# Estimates from a network trained on simulations for real and hypothetical materials

| Crystal | Space group | Theory | Valence spin splitting [meV] |
|---|---|---|---|
| Si$_3$As$_2$Se$_3$ | P$\bar{4}$ | ML-r2SCAN + SOC | 2.6 |